Approximate values from a learned model for materials that may not exist

Compound & Space group & System & Method & Remark & Result \\
\hline
film of Cu(001) on ZrO$_{2}$(100) (polar orthorhombic hafnia type) & - & - & ML-r2SCAN+rVV10 with HSE06 band edges & - & n-type SBH 1.33 eV \\
(10$\bar{1}$1) Pd$_{4}$Sn$_{8}$Ta$_{3}$Sc$_{9}$ surface & P$\bar{3}$m1, trigonal & - & ML-r2SCAN+rVV10 & - & work function φ 3.85 eV \\
C$_{10}$H$_{10}$F$_{2}$S$_{2}$ & P$\bar{1}$, triclinic & - & ML-PBEsol & - & formation energy per atom -0.15 eV atom⁻¹ \\
V$_{4}$CrNi$_{3}$Te$_{16}$ & P1, triclinic & - & ML-r2SCAN+U & - & compression modulus 25.4 GPa \\
Cr2B9P13 & P3m1 & Si on B's site, in the growth that favours it most & ML-r2SCAN with HSE06 band edges & further charges may be stable & defect formation energy E^f for a mid-gap Fermi level 0.94 eV \\
In$_{3}$Mg$_{6}$Ba$_{2}$ & P$\bar{6}$2m, hexagonal & - & ML-r2SCAN & - & modulus of rigidity 14.4 GPa \\
Pd in Co at 600 K & - & - & ML-r2SCAN & - & grain boundary segregation free energy -0.31 eV \\
(10$\bar{1}$) Ni$_{2}$AgNaSb$_{2}$O$_{8}$ surface & P2$_{1}$/m, monoclinic & - & an ML model of the study of adsorption in HSE06 (starting from r2SCAN+rVV10's structures) & - & adsorption energy E$_{ads}$ of CO calculated with the HSE06 hybrid functional -0.92 eV \\
amorphous N83Mg17 oxide & - & - & ML-r2SCAN+rVV10 & a learned potential made the glass & E 40.0 GPa \\
CrZr$_{8}$Sc$_{3}$N$_{12}$ & C2/m, monoclinic & - & ML-r2SCAN & - & estimated band-gap energy 0.00 eV \\
(100) Ag$_{4}$PdLa$_{5}$ surface & P4/mmm, tetragonal & - & ML-r2SCAN & - & r²SCAN adsorption energy of N -2.34 eV \\
Pu$_{7}$O$_{12}$ & R$\bar{3}$, rhombohedral & - & ML-r2SCAN & - & Drude plasma energy ħΩ_p 0.46 eV \\
ordered Mg$_{0.5}$Zn$_{0.5}$Se & Cm, monoclinic & substitutional N on the Se site & ML-HSE06 & further charges may be stable & trap level E$_{t}$ − E$_{v}$ (1-/0) 0.36 eV \\
AlPmO$_{3}$ & I4/mcm, tetragonal & - & ML-r2SCAN & - & optical permittivity ε$_{opt}$ 4.26 \\
vanadium pentoxide (V$_{2}$O$_{5}$) & P4, tetragonal & O interstitial, growth conditions giving the lowest defect formation energy & ML-r2SCAN with HSE06 band edges & further charges may be stable & defect formation energy E^f for a mid-gap Fermi level 1.59 eV \\
(011) SnSr$_{2}$Sb$_{2}$ surface & Immm, orthorhombic & - & ML-r2SCAN & - & work function φ 3.59 eV \\
N-doped Cu at 450 K & - & - & ML-r2SCAN & - & grain boundary segregation free energy -0.66 eV \\
Al$_{2}$Zn$_{4}$Sc & R$\bar{3}$m, rhombohedral & - & ML-r2SCAN & - & Drude plasma energy ħΩ_p 5.19 eV \\
β-Al0.25In0.25Ga1.5O3/β-Al1.25Ga0.75O3 on β-Al0.25In0.25Ga1.5O3(010) & - & - & an ML model of a dielectric-dependent hybrid + SOC & this method failed a lab check & band offset VBM(β-Al$_{0.25}$In$_{0.25}$Ga$_{1.5}$O$_{3}$) − VBM(β-Al$_{1.25}$Ga$_{0.75}$O$_{3}$) 0.07 eV \\
Rh$_{3}$Co$_{3}$SrAs$_{4}$ & P$\bar{6}$m2, hexagonal & - & ML-LDA & - & formation energy per atom -0.54 eV atom⁻¹ \\
Ag$_{2}$CuSb$_{3}$As & P$\bar{3}$m1, trigonal & - & ML-r2SCAN & - & compression modulus 69 GPa \\
Ni$_{4}$Fe$_{3}$Mn$_{2}$PrB$_{3}$ & I4/mmm, tetragonal & - & ML-r2SCAN & without LO-TO splitting & top zone-centre optical mode 607 cm^-1 \\
GaSiPS & P3m1, trigonal & - & ML-r2SCAN+rVV10 & - & m$_{h}$* 0.47 m₀ \\
HfLaSbO$_{6}$ & Pna2$_{1}$, orthorhombic & pair of La_Sb and Sb_La antisite defects, charge: 0 & ML-r2SCAN & - & antisite pair formation energy (nearby sites) 3.30 eV \\
CdS & F-43m & Ce on Cd's site & ML-r2SCAN with HSE06 band edges & further charges may be stable & trap level E$_{t}$ − E$_{v}$ (0/1+) 2.16 eV \\
AgPS$_{3}$ & C2/m, monoclinic & - & ML-HSE06 & - & optical permittivity ε$_{opt}$ 5.57 \\
bismuth tungstate (Bi$_{2}$WO$_{6}$) & Pca2$_{1}$, orthorhombic & substitutional Tl on the Bi site & an ML model of the study of a defect (r2SCAN, against HSE06's band edges) & further charges may be stable & defect formation energy (DFE) with E$_{F}$ at the center of the band gap, under defect-favoring growth conditions 1.04 eV \\
a-Zn–Ga–Te (32 at.% Zn, 15 at.% Ga and 53 at.% Te) & - & - & ML-r2SCAN with HSE06's shift & a learned potential made the glass; this method failed a lab check & estimated band gap energy by the Tauc method 1.35 eV \\
(113) Al$_{2}$Ge$_{3}$O$_{9}$ surface & Amm2, orthorhombic & - & ML-r2SCAN & - & ionization energy 7.81 eV \\
aluminum titanate (Al$_{2}$TiO$_{5}$) & P4$_{2}$/mbc, tetragonal & (112) slab & ML-r2SCAN & - & ionization energy 7.24 eV \\
As2ZrO4S & Pc & - & ML-r2SCAN & - & modulus of rigidity 25.4 GPa \\
amorphous Si70Pd15Ni15 oxynitride with 33% N & - & - & ML-r2SCAN+rVV10 & a learned potential made the glass & E$_{form}$ -1.96 eV atom⁻¹ \\